Predictions of a model fitted to DFT for real and hypothetical materials:

Calculations on Mo1 O5 Sr2 in I4mm with ML-r²SCAN + spin-orbit coupling yield a valence-band spin splitting of 0.0 meV.
With ML-r²SCAN + spin-orbit coupling, we obtain for Fr3 Pa1 Se4 in Cmmm a valence-band spin splitting of 0.0 meV.
With ML-r²SCAN + spin-orbit coupling, we obtain for C₆H₁₀WO₅P in P1̄ a valence-band spin splitting of 0.0 meV.
Calculations on Ag3 F7 Ir1 in Cm with ML-r²SCAN + spin-orbit coupling yield a valence-band spin splitting of 28.0 meV.